Neural-network predictions for real and hypothetical materials (not first-principles results).

ML-r2SCAN meta-GGA predicts that Si₀.₆₃Ta₀.₃₁Al₀.₀₆O₁.₂₉₃N₀.₅₅₄ glass (remark: a learned potential made the glass) has an estimated gap with tail states of 2.50 eV.
ML-r2SCAN+rVV10 with HSE06 band edges gives a film of Na₃OCl(110) on SrN₂O₆(110) a valence offset (film less substrate) of 3.80 eV.
ML-r2SCAN meta-GGA predicts that a dilute Zn solute in Pt [Im-3m] has a heat of solution from its element of -1.57 eV.
ML-r2SCAN meta-GGA predicts that Ti₂Ga [I4/mmm] (remark: without LO-TO splitting) has a top optical phonon of 285 cm-1.